ML estimates for possibly hypothetical materials (not calculations):

- Na2NiH6 (space group Fm-3m): ML-HSE06 high-frequency relative permittivity 3.08